Estimates for ideal, clean interfaces

- Fd-3m Bi2Ir2O7(100) on Fd-3m YIr2(100): ML-estimated r²SCAN+rVV10 work of separation (WoS) 4.39 J/m²
- NaCl-type InTe (100) deposited on CsCl-type TiRe (100): ML-estimated r²SCAN+rVV10 work of separation (WoS) 2.83 J/m²
- YAlO3 (010) covered by Sn (100): ML-estimated r²SCAN+rVV10 (remark: this method failed a lab check: a work of adhesion's change between two substrates) interfacial cleavage energy 1.25 J/m²
- cubic YZn (100) deposited on orthorhombic CaTi2O4 (001): ML-estimated r²SCAN+rVV10 work of separation (WoS) 2 J/m²
- I-42d CuInTe2(103) on Pnnm OsAs2(010): ML-estimated r²SCAN+rVV10 work of separation (WoS) 1.03 J/m²
- CaCu5-type YCo5 (11-21) deposited on orthorhombic RuAs2 (101): ML-estimated r²SCAN+rVV10 (remark: this method failed a lab check: work of separation) work of separation (WoS) 3.36 J/m²
- cubic CdSe (110) deposited on tetragonal KrF2 (101): ML-estimated r²SCAN+rVV10 work of separation (WoS) 0.32 J/m²
- C2/m Hf2Te(100) on P63/mmc Pt2B(0001): ML-estimated r²SCAN+rVV10 work of separation (WoS) 3.09 J/m²
- AlB2-type ThNi2 (0001) deposited on hexagonal YSi2 (10-11): ML-estimated r²SCAN+rVV10 work of separation (WoS) 3.65 J/m²
- I4/mcm Ta5Ge3(110) on Pm-3m ScRh3(100): ML-estimated r²SCAN+rVV10 work of separation (WoS) 5.46 J/m²
- I4/mmm TiAl3(001) on P-1 CaGe2O5(010): ML-estimated r²SCAN+rVV10 (remark: this method failed a lab check: work of separation) work of separation (WoS) 1.04 J/m²
- Pm-3m FeRh(110) on P63mc CdS(10-10): ML-estimated r²SCAN+rVV10 (remark: this method failed a lab check: work of separation) work of separation (WoS) 1.39 J/m²
- hexagonal FeSn (0001) deposited on body-centered cubic W (111): ML-estimated r²SCAN+rVV10 work of separation (WoS) 5 J/m²
- I4/mcm Hf2Si(001) on Pm-3m TmIn3(110): ML-estimated r²SCAN+rVV10 work of separation (WoS) 2.88 J/m²
- tetragonal Nb5Te4 (110) deposited on tetragonal Sn (101): ML-estimated r²SCAN+rVV10 work of separation (WoS) 0.69 J/m²
- P4/mbm Hf3Si2(100) on Immm Nb3B4(001): ML-estimated r²SCAN+rVV10 work of separation (WoS) 4.26 J/m²